Machine-learning estimates, not calculations

crystal; functional; remark; work of separation [J/m²]
P42/mnm IrO2(110) on Immm Na2PtO2(010); estimated r2SCAN+rVV10; this method failed a lab check: work of separation; 1.6
Fm-3m Pt(100) on F-43m VFeSb(100); estimated r2SCAN+rVV10; this method failed a lab check: work of separation; 4.2